Predictions of a model fitted to DFT.

compound, space group, theory, Debye sound velocity vD [km/s]
Ti2CSBr, "Cmcm, orthorhombic", ML-r2SCAN+rVV10, 3.47
La5Al2As, I4/mcm, ML-DFT-r2SCAN, 2.09
TiY3Ga2, "P4/mmm, tetragonal", ML-DFT-r2SCAN, 3.01
Ca4Sc5Pd4Pt4, Amm2, ML-DFT-r2SCAN, 2.13
WCrS2, P4mm, ML-DFT-r2SCAN, 2.83
CrPd6S12, "C2/m, monoclinic", ML-DFT-r2SCAN, 2.43
HoMgCu2Zn, "I-4m2, tetragonal", ML-DFT-r2SCAN, 2.14
Ca4RhTm3, "Pmm2, orthorhombic", ML-DFT-r2SCAN, 2.01
Ru6MoSi5, "Immm, orthorhombic", ML-DFT-r2SCAN, 4.09
ordered Al1.5InGa1.5Ag, "I-43m, cubic", ML-DFT-r2SCAN, 1.73
Sr3Fe2Si6Ni3Rh, P1, ML-DFT-r2SCAN, 3.68
VIr3, "P4_2/mcm, tetragonal", ML-DFT-r2SCAN, 3.84
La2Ni2Ga, "C2/c, monoclinic", ML-DFT-r2SCAN, 2.05
NaAgSe, "P4/nmm, tetragonal", ML-DFT-r2SCAN, 1.99
BaCoSi2, "Pmmn, orthorhombic", ML-DFT-r2SCAN, 2.80
S2Rh2Au3, "C2/m, monoclinic", ML-DFT-r2SCAN, 1.79
Cs2PdI4, "P4/mmm, tetragonal", ML-r2SCAN+rVV10, 1.28
PtO2(NO2)(NO3), P21/c, ML-r2SCAN+rVV10, 2.00
Ag4HgGe2O7, "P-1, triclinic", ML-DFT-r2SCAN, 1.59
MgFe3BiRh3O7, "Cm, monoclinic", ML-DFT-r2SCAN, 2.80
Sc3Pd2Pt4, C2/m, ML-DFT-r2SCAN, 2.29
La4AsTe2Se, "P2/m, monoclinic", ML-r2SCAN+rVV10, 2.61
In2MnNi3, P-6, ML-DFT-r2SCAN, 2.62
ScAlTa2C4, "I4/mmm, tetragonal", ML-DFT-r2SCAN, 5.02